# ML estimates for possibly hypothetical materials (not simulated directly)

| Formula | Space group | Functional | Reflectance (650 nm) [%] |
|---|---|---|---|
| YMg7Cu5 | I-42m | ML-r2SCAN meta-GGA | 75.6 |
| Hf2ZrY3N6 | C2/m | ML-r2SCAN meta-GGA | 88.7 |
| LaMgCu2Ga2 | P-3m1 | ML-r2SCAN meta-GGA | 49.3 |
| Y8Ta4AgTeP3S12 | R-3m | ML-r2SCAN meta-GGA | 27.0 |
| TaTl3Zn2CuPd4 | P-62m | ML-r2SCAN meta-GGA | 61.6 |
| Cu$_{2}$NiSe$_{3}$ | P2$_{1}$/m, No. 11 | ML-r²SCAN+rVV10 | 58.7 |
| Sn$_{6}$In$_{2}$Bi | C2/m, No. 12 | ML-r2SCAN meta-GGA | 80.9 |
| Nb$_{3}$NiSi$_{2}$ | Pmc2$_{1}$, No. 26 | ML-r2SCAN meta-GGA | 54.5 |
| Sn$_{3}$Fe$_{4}$Zn$_{2}$ | C2/m, No. 12 | ML-r2SCAN meta-GGA | 56.0 |
| MnNiRhZn | P4mm, No. 99 | ML-r2SCAN meta-GGA | 57.0 |
| Sr4Y2Sb3Ir3 | P4/mbm | ML-r2SCAN meta-GGA | 43.0 |
| Lu$_{3}$MgCu$_{4}$Bi$_{4}$ | Imm2, No. 44 | ML-r2SCAN meta-GGA | 48.7 |
| Ba$_{2}$Ca$_{3}$Al$_{5}$Sn | P$\bar{6}$m2, No. 187 | ML-r2SCAN meta-GGA | 54.1 |
| BaIn | Pm$\bar{3}$m, No. 221 | ML-r2SCAN meta-GGA | 61.4 |
| MgCu$_{12}$HgSb$_{2}$ | P4/mmm, No. 123 | ML-r2SCAN meta-GGA | 70.6 |
| Sc2Ga3Mo | Fmmm | ML-r2SCAN meta-GGA | 51.4 |
| BaZn4Cu4 | P-1 | ML-r2SCAN meta-GGA | 70.1 |
| Ca$_{2}$Ti$_{5}$BiP$_{3}$Pd$_{6}$ | P$\bar{6}$2m, No. 189 | ML-r2SCAN meta-GGA | 49.4 |
| Sr2AgGa2 | C2/m | ML-r2SCAN meta-GGA | 56.6 |
| YPd$_{2}$In$_{7}$ | I4/mmm, No. 139 | ML-r2SCAN meta-GGA | 67.1 |
| Hf3Pd2Ga9 | Immm | ML-r2SCAN meta-GGA | 57.3 |
| Nb$_{4}$Cr$_{2}$SnGe | P2/m, No. 10 | ML-r2SCAN meta-GGA | 56.7 |
| Sr2AgAl7 | P4mm | ML-r2SCAN meta-GGA | 58.7 |
| YbGaCuAu | P6$_{3}$/mcm, No. 193 | ML-r2SCAN meta-GGA | 68.8 |
| NiPd$_{5}$Tl$_{2}$H$_{2}$ | P4/mmm, No. 123 | ML-r2SCAN meta-GGA | 61.5 |
| Pt$_{2}$AuIn | P4/mmm, No. 123 | ML-r2SCAN meta-GGA | 61.6 |
| La$_{2}$NiAuZn | P2$_{1}$/m, No. 11 | ML-r2SCAN meta-GGA | 58.2 |
| Hf$_{4}$Zn$_{6}$Sb$_{2}$C$_{2}$N$_{3}$ | Fm$\bar{3}$m, No. 225 | ML-r2SCAN meta-GGA | 46.1 |
| BaIr$_{3}$Si$_{7}$ | R$\bar{3}$c, No. 167 | ML-r2SCAN meta-GGA | 43.8 |
| Zr$_{6}$MoIr$_{5}$ | Cmmm, No. 65 | ML-r2SCAN meta-GGA | 55.9 |
| HfRuMn$_{2}$C$_{4}$ | P2/m, No. 10 | ML-r2SCAN meta-GGA | 51.1 |
| BaZnPt$_{2}$Tc$_{2}$ | P$\bar{3}$m1, No. 164 | ML-r2SCAN meta-GGA | 55.6 |